Properties predicted by machine learning for known or invented materials (not simulated directly):

compound  symmetry  case  method  result
P3MnC4  Immm  (105) surface  an ML model of the study of adsorption in HSE06 (starting from r2SCAN's structures)  ΔE_ads(OH) at the HSE06 level -0.38 eV
LiMgNiZn3  R3m  (10-11) surface  ML-RPBE  RPBE-calculated hydrogen adsorption energy ΔE_H* -0.23 eV
MnGe2O4  P42/mbc  (110) surface  an ML model of the study of adsorption in HSE06+D4 (starting from r2SCAN's structures)  OH adsorption energy (HSE06+D4) 0.30 eV
W2NiB2  Cmcm  (010) surface  an ML model of the study of adsorption in HSE06 (starting from r2SCAN's structures)  HSE06 ΔE_ads(O) -0.86 eV
MnW7  Im-3m  (110) surface  an ML model of the study of adsorption in HSE06+D4 (starting from r2SCAN's structures)  adsorption energy ΔE_O calculated with HSE06+D4 -2.03 eV
La3Pd4Ge4  Immm  (105) surface  an ML model of the study of adsorption in HSE06 (starting from r2SCAN+rVV10's structures)  ΔE_ads(CO) at the HSE06 level -1.00 eV
Dy4W6Mo6Au2C9  C2/m  (40-1) surface  ML-RPBE  RPBE Ead(CO) -1.93 eV
MnCoPt2  P2/m  (001) surface  ML-RPBE  RPBE Ead(CO) -0.99 eV
LuPdGa  Pnma  (101) surface  ML-RPBE  RPBE-calculated chlorine adsorption energy ΔE_Cl* -2.18 eV
Zn4Ta2O9  P-3c1  (10-14) surface  an ML model of the study of adsorption in HSE06 (starting from r2SCAN's structures)  HSE06 ΔE_ads(H) 0.48 eV
CaPd2B  P6222  (11-21) surface  ML-r2SCAN  fluorine adsorption energy calculated with the r²SCAN functional -2.38 eV
Sr2Nb5O9  P4/mmm  (001) surface  an ML model of the study of adsorption in HSE06 (starting from r2SCAN's structures)  HSE06 ΔE_ads(N) -0.27 eV
PbRh4In4  I422  (100) surface  ML-RPBE  RPBE Ead(CH3) 1.04 eV
SnCd2Al3  P6/mmm  (10-10) surface  ML-RPBE  RPBE-calculated hydrogen adsorption energy ΔE_H* 0.15 eV
FeNi  Pm-3m  (110) surface  an ML model of the study of adsorption in HSE06 (starting from r2SCAN+rVV10's structures)  HSE06 ΔE_ads(S) -2.16 eV
Ca2Ru2Sn  C2/c  (11-1) surface  an ML model of the study of adsorption in HSE06 (starting from r2SCAN's structures)  HSE06 ΔE_ads(S) -2.78 eV
Cs9ReB3H3O11  Cmc21  (010) surface  an ML model of the study of adsorption in HSE06 (starting from r2SCAN's structures)  HSE06 ΔE_ads(H) -0.09 eV
RbIr2O6  P42/mnm  (110) surface  ML-r2SCAN  OH adsorption energy (r2SCAN) 0.38 eV
Ti3C2Rh  R-3  (0001) surface  ML-r2SCAN  oxygen adsorption energy calculated with the r²SCAN functional -2.67 eV
Lu2In2Zn  P4/mbm  (201) surface  an ML model of the study of adsorption in HSE06 (starting from r2SCAN's structures)  ΔE_ads(H2O) at the HSE06 level -0.94 eV
Mn3Se4  R-3m  (01-12) surface  ML-RPBE  RPBE Ead(OH) 0.53 eV
SbAsSe3  R3m  (11-20) surface  ML-r2SCAN  hydrogen adsorption energy calculated with the r²SCAN functional 0.56 eV
ErAl2Cd3In6Pd9  P63/mmc  (0001) surface  ML-RPBE  RPBE-calculated nitrogen adsorption energy ΔE_N* 1.00 eV
Ag3MgIn  P21/m  (10-3) surface  ML-r2SCAN  OH adsorption energy (r2SCAN) -0.87 eV
Ni2Cu3Hg2Bi4  R-3m  (0001) surface  ML-RPBE  RPBE-calculated oxygen adsorption energy ΔE_O* 1.96 eV
Y2Re2SiAg2  P-3m1  (0001) surface  an ML model of the study of adsorption in HSE06 (starting from r2SCAN+rVV10's structures)  ΔE_ads(CO) at the HSE06 level -0.73 eV
ScSe2O  P21/m  (001) surface  ML-RPBE  RPBE-calculated hydrogen adsorption energy ΔE_H* 0.22 eV
NaBeAs  P4/nmm  (102) surface  ML-RPBE  RPBE Ead(COOH) -0.02 eV
Zn3In2S6  R3  (11-20) surface  an ML model of the study of adsorption in HSE06 (starting from r2SCAN+rVV10's structures)  HSE06 ΔE_ads(H) 0.48 eV
KCuTe  Cmcm  (102) surface  an ML model of the study of adsorption in HSE06+D4 (starting from r2SCAN's structures)  adsorption energy ΔE_O calculated with HSE06+D4 1.59 eV
Ni3Pt6InSi2Sb6  Cmcm  (150) surface  ML-RPBE  RPBE-calculated hydrogen adsorption energy ΔE_H* -0.25 eV
Ni20Zn2GeB6  Fm-3m  (111) surface  ML-BEEF-vdW, on RPBE's structures  ΔE_ads of H* (DFT, BEEF-vdW) -0.53 eV